ML-r2SCAN with HSE06 band edges gives the Sc3CoC4/Si(100) interface (remark: this method failed a lab check) an electron barrier height of 0.23 eV.

ML-r2SCAN with HSE06 band edges predicts that the ZrZn/diamond(110) interface (remark: this method failed a lab check) has an electron barrier height of 4.38 eV.